ML-r2SCAN+rVV10 gives the Pm$\bar{3}$m NdB$_6$(111)/Fm$\bar{3}$m PbSe(110) interface (remark: this method failed a lab check) an ideal work of separation (W$_{sep}$) of 0.7 J m-2.
ML-r2SCAN+rVV10 gives the F$\bar{4}$3m ZnTe(100)/I$\bar{4}$2d CuBSe$_2$(110) interface (remark: this method failed a lab check) an ideal work of separation (W$_{sep}$) of 0.3 J m-2.
ML-r2SCAN+rVV10 predicts that Pm-3m NiAl(110) on Fm-3m Mg2Si(111) (remark: this method failed a lab check) has an ideal work of separation (W$_{sep}$) of 1.3 J m-2.
ML-r2SCAN+rVV10 gives the Pmc2$_1$ InGaN$_2$(010) [wurtzite (10-10)]/Fm$\bar{3}$m PbS(100) interface (remark: this method failed a lab check) an ideal work of separation (W$_{sep}$) of 1.1 J m-2.
ML-r2SCAN+rVV10 predicts that the P6$_3$/mmc Mg(0001)/F$\bar{4}$3m InP(110) interface (remark: this method failed a lab check) has an ideal work of separation (W$_{sep}$) of 1.0 J m-2.
ML-r2SCAN+rVV10 predicts that Im-3m Fe(110) on 6H SiC(0001)B (remark: this method failed a lab check) has an ideal work of separation (W$_{sep}$) of 4.4 J m-2.
ML-r2SCAN+rVV10 gives the P$\bar{3}$m1 Ba$_3$MgNb$_2$O$_9$(01$\bar{1}$1)/Pnma TaVO$_5$(100) interface (remark: this method failed a lab check) an ideal work of separation (W$_{sep}$) of 1.0 J m-2.
ML-r2SCAN+rVV10 gives the Fd$\bar{3}$m ZrMo$_2$(100)/R$\bar{3}$m MgAl$_2$Se$_4$(0001) interface (remark: this method failed a lab check) an ideal work of separation (W$_{sep}$) of 1.3 J m-2.